Cs2Cd2Te3 [P212121], at 300 K by ML-r²SCAN+rVV10 => frequency below which heat is carried (90%) 57 cm-1